These calculated values have been blurred a little, so none is exact

formula & symmetry & system & theory & remark & result \\
\hline
BAs & F-43m & Ta migration by the interstitial mechanism, zinc-blende, charge +1 & approximate HSE06 & - & migration barrier for 3D diffusion 3.59 eV \\
diamond-cubic Ge & - & interstitial vanadium diffusion, charge state +2, unpaired electrons: 3 & approximate r²SCAN & - & migration barrier for 3D diffusion 1.06 eV \\
polar orthorhombic HfO$_{2}$ & - & $\mathrm{Ta_{i}}$ migration, charge state +2, unpaired electrons: 1 & approximate r²SCAN & r2SCAN's barrier changed by +0.33 eV from the smaller supercell to the larger, so it may not be converged in the cell's size & migration energy along [0 0 1] 2.56 eV \\
zincblende CdTe & - & $\mathrm{In_{i}}$ migration, charge state +3 & approximate HSE06 & In r2SCAN a form with the displaced host atom further from the guest, or the host further rearranged, lies up to 0.6 eV below the lowest compact form & migration barrier for 3D diffusion 1.12 eV \\